Crystal & Symmetry & Method & Effective mass of electrons [m_e] \\
\hline
ordered Hf2Si0.5Ge0.5N4 & #139 & ML-r2SCAN+rVV10 & 0.4 \\
Ba2CeWO6 & #12 & ML-r2SCAN+U & 1.3 \\
CaMg3In4Cu4S12 & #21 & ML-r²SCAN & 0.23 \\
AgS4N10H10Cl2 & #2 & ML-r2SCAN+rVV10 & 12 \\
PrIn2Se4I & #62 & ML-r2SCAN+rVV10 & 0.3 \\
K3Na2PuO6 & #12 & ML-r²SCAN & 19 \\
Ni2In-type SrH2 & - & ML-r²SCAN & 0.5 \\
Mg5P2Te2 & P-4m2 & ML-r2SCAN+rVV10 & 0.3 \\
Rb2NaTl3Cl6 & #12 & ML-r2SCAN+rVV10 & 0.6 \\
SrH25C26I2N9 & #164 & ML-r2SCAN+rVV10 & 3 \\
ZnCo2Si6SnRu3O24 & #1 & ML-r²SCAN & 10 \\
K6MnS4 & P63mc & ML-r2SCAN+rVV10 & 0.4 \\
KLiMgS2 & #119 & ML-r2SCAN, without spin-orbit coupling, over all directions & 0.3 \\
Ra2MgB6O12 & #148 & ML-r²SCAN & 0.5 \\
LaZr2F11 & #5 & ML-r²SCAN & 17 \\
Na5TlBr6 & #12 & ML-r2SCAN+rVV10 & 0.8 \\